A fitted model's guesses for materials that may not exist (not simulated directly)

## K5Au3P2 (Pbam, No. 55)
ML-r2SCAN+rVV10 results
longitudinal sound speed: 2.84 km/s

## Cs2Fe2ZrMo6O24 (P-1, No. 2), at 300 K
ML-r2SCAN+U results
median lifetime (heat carriers): 1.47 ps